According to ML-HSE06 with spin-orbit coupling where it matters, over all directions, Ag2GeS3 in #44 (carriers: electrons) has an effective mass of electrons of 0.15 m0. According to ML-r2SCAN meta-GGA, In2Cd4O7 in #194 has an effective mass of electrons of 0.16 m0. According to ML-r2SCAN meta-GGA, CaZnCl4 in I4/mcm has an effective mass of electrons of 0.5 m0. According to ML-r2SCAN, without spin-orbit coupling, over all directions, LiGa3P2Se2 in P-4m2 has an effective mass of electrons of 0.22 m0. According to ML-r2SCAN+rVV10, He in #225 has an effective mass of electrons of 0.9 m0. According to ML-r2SCAN meta-GGA, Mn2NaNS in #99 has an effective mass of electrons of 1.5 m0. At the ML-r2SCAN+rVV10 level, Tl9Rb12K3Cl8F16 in #166 shows an effective mass of electrons of 0.9 m0. According to ML-r2SCAN+U+rVV10, MnAgLiCl6 in #5 has an effective mass of electrons of 3 m0. According to ML-r2SCAN meta-GGA, Zr2HfP3N9 in #2 has an effective mass of electrons of 1.3 m0. At the ML-r2SCAN meta-GGA level, WTiO4 in #107 shows an effective mass of electrons of 1.5 m0. According to ML-r2SCAN meta-GGA, GdKTe2 in #166 has an effective mass of electrons of 0.6 m0. According to ML-r2SCAN meta-GGA, La2Ta2O7Cl2 in C2/m has an effective mass of electrons of 1.8 m0. According to ML-r2SCAN+rVV10, Te2OsI3Cl9 in #218 has an effective mass of electrons of 8 m0. At the ML-r2SCAN+rVV10 level, VOCl3 in #62 shows an effective mass of electrons of 14 m0. According to ML-r2SCAN+U+rVV10, MnCu2PbF8 in #1 has an effective mass of electrons of 12 m0. According to ML-r2SCAN meta-GGA, LiBC4As4 in #215 has an effective mass of electrons of 0.8 m0.